Formula & Space group & Theory & Remark & Minimum lattice thermal conductivity κ$_{min}$ [W m⁻¹ K⁻¹] \\
\hline
Ge$_3$C$_3$Sb$_2$ & P3m1 & ML-r2SCAN & probably metallic, and in good metals electrons carry most of the heat & 0.82 \\
GeB$_7$Te$_7$As$_{21}$Se$_3$ & P2$_1$/c & ML-r2SCAN+rVV10 & - & 0.48 \\
Zr$_2$TiNi intermetallic & P4mm & ML-r2SCAN & probably metallic, and in good metals electrons carry most of the heat & 0.81 \\
CaAu$_8$In$_4$ intermetallic & I4/mmm & ML-r2SCAN & probably metallic, and in good metals electrons carry most of the heat & 0.38 \\
LaGa$_2$ intermetallic & P6/mmm & ML-r2SCAN & probably metallic, and in good metals electrons carry most of the heat & 0.72 \\
Ca8GeP3Pd3Rh6 & R3m & ML-r2SCAN & probably metallic, and in good metals electrons carry most of the heat & 0.77 \\
FeIr2Zn & Fm-3m & ML-r2SCAN & probably metallic, and in good metals electrons carry most of the heat & 1.0 \\
ZrSbSe & R-3m & ML-r2SCAN+rVV10 & probably metallic, and in good metals electrons carry most of the heat & 0.44 \\